Surrogate-model predictions

Task: estimate the ML-predicted r²SCAN+rVV10 result for pentamolybdenum trisilicide (110) with a NbIr(100) overlayer.
Answer: work of separation 4.83 J/m2

Q: What does ML-predicted r²SCAN+rVV10 give for silver zinc tin sulfide (103) with a molybdenum disilicide (101) overlayer (remark: this method failed a lab check: work of separation)?
A: The work of separation is 1.95 J/m2.

Q: What does ML-predicted r²SCAN+rVV10 give for niobium arsenide (001) with a tetragonal molybdenum dioxide (100) overlayer?
A: The work of separation is 3.1 J/m2.

Q: What does ML-predicted r²SCAN+rVV10 give for iron palladium (101) with a molybdenum phosphide (10-10) overlayer?
A: The work of separation is 3.34 J/m2.

Task: estimate the ML-predicted r²SCAN+rVV10 result for a film of iridium(001) on yttrium orthoaluminate (010) (remark: this method failed a lab check: a work of adhesion's change between two substrates).
Answer: work of separation 2.35 J/m2

Task: estimate the ML-predicted r²SCAN+rVV10 result for strontium hafnate (001) with a dicobalt boride (101) overlayer (remark: this method failed a lab check: work of separation).
Answer: work of separation 1.67 J/m2

Task: estimate the ML-predicted r²SCAN+rVV10 result for a film of osmium(0001) on yttrium disilicate (110) (remark: this method failed a lab check: a work of adhesion's change between two substrates).
Answer: work of separation 1.05 J/m2

Q: What does ML-predicted r²SCAN+rVV10 give for strontium carbonate (100) with a palladium monosilicide (101) overlayer (remark: this method failed a lab check: work of separation)?
A: The work of separation is 0.66 J/m2.

Task: estimate the ML-predicted r²SCAN+rVV10 result for Zr2Ni(211) with an iron rhodium (100) overlayer.
Answer: work of separation 4.08 J/m2

Task: estimate the ML-predicted r²SCAN+rVV10 result for strontium hydride bromide (001) with a barium metaplumbate (121) overlayer.
Answer: work of separation 0.5 J/m2

Q: What does ML-predicted r²SCAN+rVV10 give for rubidium bromide (100) with a tungsten diphosphide (010) overlayer (remark: this method failed a lab check: work of separation)?
A: The work of separation is 0.28 J/m2.

Q: What does ML-predicted r²SCAN+rVV10 give for sodium oxide (111) with a praseodymium hexaboride (111) overlayer (remark: this method failed a lab check: work of separation)?
A: The work of separation is 0.69 J/m2.

Q: What does ML-predicted r²SCAN+rVV10 give for barium fluoride (111) with a Hf5Te4(110) overlayer (remark: this method failed a lab check: work of separation)?
A: The work of separation is 0.64 J/m2.

Q: What does ML-predicted r²SCAN+rVV10 give for LaAsTe(001) with an Y3Ge4(001) overlayer (remark: this method failed a lab check: work of separation)?
A: The work of separation is 1.07 J/m2.

Q: What does ML-predicted r²SCAN+rVV10 give for Pmmn Cu3Sn(100) on Pnma Cr3C2(001)?
A: The work of separation is 3.09 J/m2.

Task: estimate the ML-predicted r²SCAN+rVV10 result for silver zinc tin sulfide (001) with a PtIn2(111) overlayer (remark: this method failed a lab check: work of separation).
Answer: work of separation 0.92 J/m2